The following values are all machine-learning estimates of the named functional's results, rather than calculations or measurements. Some random noise has been added.

When an interface between BaGe and Si(001) containing Sn substituting for Si (remark: an idealized interface) is treated with ML-predicted r2SCAN, the segregation energy (best interface site versus semiconductor bulk, negative values favour pile-up) is about -0.7 eV.
For reference, the ML-predicted r2SCAN bulk-to-interface transfer energy (dopant energy at the best interface site minus that in the semiconductor) for a substitutional As atom at the interface that SiGe(001) forms with amorphous Dy2O3 (remark: an idealized interface; a learned potential made the glass) is -0.62 eV.
Note that the ML-predicted r2SCAN segregation energy (energy change on moving the dopant from inside the semiconductor to its most stable interface site) for an interface between Ta2Ni (relaxed from COD 1524530) and Ge(001) containing the vanadium interstitial (remark: an idealized interface) is -3.3 eV.
The ML-predicted r2SCAN result for the dopant segregation energy (best interface site relative to the semiconductor interior, negative if the interface is preferred) of a substitutional Sn atom at the interface that Si(111) forms with TiGe2 (remark: an idealized interface) is -0.23 eV.
Here the segregation energy (energy change on moving the dopant from inside the semiconductor to its most stable interface site) for ScPt on Si(111) with an extra Sc atom between lattice sites at the interface (remark: an idealized interface) is given by ML-predicted r2SCAN as about -2.3 eV.
The ML-predicted r2SCAN result for the dopant segregation energy (best interface site relative to the semiconductor interior, negative if the interface is preferred) of an interface between RhSi and Si(110) containing N on the Si sublattice (remark: an idealized interface) is -2.3 eV.
The predicted segregation energy (final minus initial energy as the dopant leaves the semiconductor interior for the best interface site) for Ge on the Si sublattice at the interface between WGe2 (MoSi2 type) and Si(001) (remark: an idealized interface), using ML-predicted r2SCAN, is 0.0 eV.
This section concerns an extra Cu atom between lattice sites at the plane of contact between Sb (arsenic type) and Si(110) (remark: an idealized interface), whose segregation energy (dopant energy at the best interface site minus that inside the semiconductor) in ML-predicted r2SCAN is -0.9 eV.
Modelling one Ta atom in an interstitial position at the boundary between Ge(110) and a film of Mo3Ge (remark: an idealized interface) with ML-predicted r2SCAN, one finds that the interface segregation energy (referenced to the dopant inside the semiconductor, negative if the best interface site attracts it) is -3.1 eV.
In the case of the Mo interstitial at the boundary between Si(001) and a film of Sr (remark: an idealized interface), the interfacial segregation energy (energy at the preferred interface site, taking the semiconductor interior as zero) from ML-predicted r2SCAN is about -1.6 eV.
The segregation energy per atom (most stable interface position minus a position inside the semiconductor) for the N_i defect at the SiGe(001) face beneath a layer of Ir2Si (remark: an idealized interface), according to ML-predicted r2SCAN, is -1.7 eV.
With ML-predicted r2SCAN, the segregation energy (energy change on moving the dopant from inside the semiconductor to its most stable interface site) for S at an interstitial site at the interface of Si(111) with an overlayer of NiGe (remark: an idealized interface) is -1.5 eV.
With ML-predicted r2SCAN, the best-site segregation energy (interface minus semiconductor interior) for the Li interstitial sitting between the amorphous Al0.6Hf0.4O1.7 film and the SiGe(001) surface (remark: an idealized interface; a learned potential made the glass) is -1.6 eV.
Density functional theory with ML-predicted r2SCAN puts the energy of segregation (dopant at the optimal interface site minus dopant in the semiconductor) for substitutional Sn on the Si site at the ScCu (relaxed from COD 1523972)/Si(001) interface (remark: an idealized interface) at -0.15 eV.
For a system consisting of YS on Si(111) with a substitutional As atom at the interface (remark: an idealized interface), the ML-predicted r2SCAN segregation energy (negative when the best interface site is more stable than a site inside the semiconductor) is -0.8 eV.
The ML-predicted r2SCAN best-site segregation energy for the Au interstitial sitting between the Nb5Si3 (relaxed from COD 1528784) film and the SiGe(001) surface (remark: an idealized interface) is about -2.8 eV.
Going by ML-predicted r2SCAN, the segregation energy (negative when the best interface site is more stable than a site inside the semiconductor) for an interstitial Fe atom at the interface of Si(110) with an overlayer of Hf5Ge3 (remark: an idealized interface) should be about -2.9 eV.
